Machine-learning estimates, not calculations

Compound, Space group, System, Method, Remark, (2+/1+) double donor level above the valence band [eV]
beta-Ga2O3, C2/m, Cu on Ga's site next to a vacancy of Ga, ML-HSE06, shallow levels aren't counted, 0.43